Surrogate-model predictions

At the surrogate r²SCAN+rVV10 level, rhombohedral SrCN2(01-12) grown on hexagonal PbI2(0001) [4H polytype] shows a work of separation per unit area of 0.26 J m⁻².